Task: estimate the ML-r2SCAN with HSE06 band edges result for AlGaN₂(0001) contacted by RhAs (remark: this method failed a lab check).
Answer: electron barrier 1.72 eV

Q: What does ML-hybrid DFT (HSE06) give for a tin-on-tellurium substitution (Sn_Te) in MgZnTeSe in R3m (remark: further charges may be stable)?
A: The transition level above valence band (0/-1) is 1.34 eV.

Q: What does ML-r2SCAN+rVV10 give for 1L WS₂ contacted by MoSi₂(110)?
A: The unrelaxed work of separation is 0.65 J/m².

Task: estimate the ML-r2SCANh result for Hf₂N₂Te in Immm.
Answer: predicted band gap 1.93 eV

Q: What does ML-DFT (r2SCAN) give for a ScTiRu₄AgSi(103) slab in P4/mmm?
A: The work function is 4.25 eV.

Q: What does ML-hybrid DFT (HSE06) give for amorphous Ge36Ta28Y22Al14 oxynitride with 31% N (remark: a learned potential made the glass)?
A: The predicted gap with tail states is 3.74 eV.

Q: What does ML-r2SCAN+rVV10 give for melt-quenched amorphous 44.9In₂O₃-12.6Al₂O₃-25.2TeO₂-17.3SnO₂ (mol%) (remark: a learned potential made the glass)?
A: The formation energy is -1.95 eV/atom.

Task: estimate the ML-DFT (r2SCAN) result for Bi3Ta on amorphous Al2O3 (remark: a learned potential made the glass; this method failed a lab check).
Answer: effective work function 4.40 eV

Q: What does ML-DFT (r2SCAN) give for ZnTe(110) contacted by FeZn₁₃?
A: The interface energy is 0.85 J/m².

Task: estimate the ML-r2SCAN+rVV10 with HSE06 band edges result for N on Se's site in GaSe in P63/mmc (remark: further charges may be stable).
Answer: transition level above valence band (0/-1) 0.25 eV

Q: What does ML-r2SCAN+rVV10 give for Fm-3m MgO(100) on P42/mnm SnO2(100), fit 2 (remark: this method failed a lab check)?
A: The work of separation is 1.05 J/m².

Task: estimate the ML-r2SCAN+rVV10 result for the (001) surface of SnInSe in Pnma.
Answer: ionization energy 4.97 eV